Surrogate-model predictions

| compound | theory | remark | work of separation [J/m²] |
|---|---|---|---|
| ZrRu (110) [Pm-3m] deposited on VNi3 (101) [I4/mmm] | ML-predicted r²SCAN+rVV10 | - | 4.54 |
| Cmcm Sr3Sn2O7(100) on F-43m TiPtGe(110) | ML-predicted r²SCAN+rVV10 | - | 1.28 |
| YZn (110) [Pm-3m] deposited on InS (100) [Pnnm] | ML-predicted r²SCAN+rVV10 | this method failed a lab check: work of separation | 1.93 |
| Pnma NiSi(001) on P63/m Nb3S4(10-10) | ML-predicted r²SCAN+rVV10 | - | 1.88 |